InTe(100) on a CuBS2(101) substrate
functional: ML-r²SCAN+rVV10 with HSE06 band edges
remark: this method failed a lab check
electron Schottky barrier: 1.78 eV

orthorhombic Y2ZnCu11Ge4Rh3 (Fddd)
functional: ML-r²SCAN, from the Fermi surface
directionally averaged Drude plasma energy: 3.24 eV